Output of a DFT surrogate for possibly hypothetical materials (not first-principles results).

When the Ti$_3$B$_4$(001)/MgO(100) contact is calculated with ML-r2SCAN+rVV10 with HSE06 band edges (remark: this method failed a lab check), the electron barrier is 1.82 eV.

When the (101) surface plane of BaSrLiTcN$_4$ (P2$_1$/m) is calculated with ML-r2SCAN, the ionization potential is 3.18 eV.

We ran ML-r2SCAN on Ba2La2PdAu2 (Pc) and found that its plasma frequency is 2.01 eV.

We ran ML-r2SCAN+U on TlMn(CO$_3$)$_2$ (P$\bar{1}$) and found that its estimated band gap is 1.45 eV.

We ran ML-HSE06 + SOC on InGaAs (75% In)/Hg$_{0.4375}$Cd$_{0.25}$Mg$_{0.3125}$S$_{0.875}$Se$_{0.125}$, coherently strained to (001)-oriented InP (remark: this method failed a lab check) and found that its hole barrier from the first layer into the second is 1.15 eV.

When Al as a dilute alloying solute in Mo is calculated with ML-r2SCAN, the heat of solution from its element is -0.65 eV.

We ran ML-r2SCAN on Ba12Al14O33 (I-4) and found that its static dielectric constant is 11.8.

When Pm-3n V3Si(100) on I-42m Cu2CdSnTe4(001) is calculated with ML-r2SCAN+rVV10 (remark: this method failed a lab check), the work of separation is 2.39 J/m².

When a N-for-O substitution in Ga$_2$O$_3$ (C2/m) is calculated with ML-HSE06 (remark: further charges may be stable), the transition level above valence band (0/-1) is 2.93 eV.

We ran ML-HSE06 + SOC on InAlP (62.5% In)/AlGaAs (56.25% Al), coherently strained to (001)-oriented GaAs (remark: this method failed a lab check) and found that its hole barrier from the first layer into the second is -0.31 eV.

We ran ML-r2SCAN+rVV10 on ThBiNSe$_2$ (P4/nmm) and found that its hole mass is 0.272 m_e.

When the CuZn(110)/CdF$_2$(110) interface is calculated with ML-r2SCAN+rVV10 with HSE06 band edges, the electron barrier is 0.55 eV.